interface of ZnTe0.3125Se0.6875 with Al0.625In0.375As, (001) orientation, at the in-plane lattice constant of GaP0.5625Sb0.4375; ML-HSE06 with spin–orbit coupling (remark: this method failed a lab check); Ev(ZnSe0.6875Te0.3125) - Ev(In0.375Al0.625As) -0.17 eV
interface of Al0.9375In0.0625N with Ga0.75Al0.25N, (0001) orientation, at the in-plane lattice constant of GaN; ML-HSE06 with spin–orbit coupling (remark: this method failed a lab check); Ev(In0.0625Al0.9375N) - Ev(Al0.25Ga0.75N) -0.35 eV
In0.5625Ga0.4375As/In0.5Al0.5As on AlAs0.8125P0.1875(110); ML-HSE06 with spin–orbit coupling (remark: this method failed a lab check); Ev(In0.5625Ga0.4375As) - Ev(In0.5Al0.5As) 0.31 eV
interface of Ga0.5625In0.4375P with In0.5Al0.125Ga0.375P, (001) orientation, at the in-plane lattice constant of GaP; ML-HSE06 with spin–orbit coupling (remark: this method failed a lab check); Ev(In0.4375Ga0.5625P) - Ev(In0.5Al0.125Ga0.375P) 0.04 eV